Rough figures, taken from calculations and perturbed at random.

If approximate HSE06 is used for zirconium-site tantalum paired with zirconium-site hafnium in monoclinic zirconia (P21/c), the resulting pair binding energy for neutral defects (positive means attraction) is about 0.01 eV.
If approximate HSE06 is used for gallium-site zinc paired with gallium-site magnesium in wurtzite gallium nitride, the resulting pair binding energy for neutral defects (positive means attraction) is about 0.7 eV.
The pair binding energy for neutral defects (positive means attraction) obtained with approximate HSE06 for B on C's site next to interstitial C in C (Fd-3m) is 2.9 eV.
In the approximate HSE06 description of an interstitial hydrogen atom paired with an interstitial hydrogen atom in tetragonal tin monoxide, the pair binding energy for neutral defects (positive means attraction) is 1.1 eV.
For a nitrogen substitutional paired with a magnesium substitutional in cubic diamond (carbon), approximate HSE06 gives the pair binding energy for neutral defects (positive means attraction) as about 5.26 eV.
In the case of Hf on Y's site next to interstitial O in cubic Y2O3 (Ia-3), the pair binding energy for neutral defects (positive means attraction) from approximate HSE06 is 3.23 eV.
Approximate HSE06 pair binding energy for neutral defects (positive means attraction) for Si on Zr's site next to Ta on Zr's site in monoclinic ZrO2 (P21/c): 0.12 eV.
Estimated pair binding energy for neutral defects (positive means attraction) for Hf on Zr's site next to Hf on Zr's site in monoclinic ZrO2 (P21/c) (approximate HSE06): -0.26 eV.
The pair binding energy for neutral defects (positive means attraction) for a boron monovacancy paired with boron-site beryllium in hexagonal boron nitride (remark: Be_B–v_B(0) can rearrange into a lower defect; Be_B–v_B(0) has rearranged away from the named sites; Be_B–v_B can rearrange into a lower defect; v_B can rearrange into a lower defect), according to approximate HSE06, is 2.70 eV.
The approximate HSE06 number for the pair binding energy for neutral defects (positive means attraction) of an interstitial lithium atom paired with oxygen-site nitrogen in alpha-quartz silica is about 4.7 eV.
This section concerns an interstitial lithium atom paired with gallium-site magnesium in wurtzite gallium nitride, whose pair binding energy for neutral defects (positive means attraction) in approximate HSE06 is about 3.24 eV.
Estimated pair binding energy for neutral defects (positive means attraction) for B on Si's site next to Pt on Si's site in diamond cubic Si (Fd-3m) (approximate HSE06): 1.1 eV.
We consider Sb on Ge's site next to interstitial F in diamond-cubic Ge (Fd-3m), for which the approximate HSE06 pair binding energy for neutral defects (positive means attraction) is 1.70 eV.
According to approximate HSE06, the pair binding energy for neutral defects (positive means attraction) for Mg on Si's site next to P on Si's site in alpha-quartz SiO2 (P3221) (remark: the host may rearrange around Mg_Si(0)) equals 6.0 eV.
Result for calcium-site sodium paired with calcium-site sodium in fluorite calcium fluoride, approximate HSE06 level, pair binding energy for neutral defects (positive means attraction): about 0.4 eV.
